At the ML model of a learned potential level, amorphous Si87Mg13 oxide shows a mass density ρ_m of 2.25 g/cm³.
At the ML model of a learned potential level, a-SrSiYOx (Sr:Si:Y = 70:16:14) shows a mass density ρ_m of 4.24 g/cm³.
According to an ML model of a learned potential, a-Ge–Si–Sb–Te–S (40 at.% Ge, 11 at.% Si, 9 at.% Sb, 10 at.% Te and 30 at.% S) has a mass density ρ_m of 3.89 g/cm³.
At the ML model of a learned potential level, a-Ge–Sb–Te (25 at.% Ge, 10 at.% Sb and 65 at.% Te) shows a mass density ρ_m of 5.56 g/cm³.
According to an ML model of a learned potential, a-MgAlSiOx (Mg:Al:Si = 60:33:7) has a mass density ρ_m of 2.87 g/cm³.
According to an ML model of a learned potential, a-As–Se–S (26 at.% As, 60 at.% Se and 14 at.% S) has a mass density ρ_m of 3.92 g/cm³.
According to an ML model of a learned potential, a-As–Se–S (28 at.% As, 48 at.% Se and 24 at.% S) has a mass density ρ_m of 3.72 g/cm³.
According to an ML model of a learned potential, a-SiAlMgSrOx (Si:Al:Mg:Sr = 32:31:28:9) has a mass density ρ_m of 2.87 g/cm³.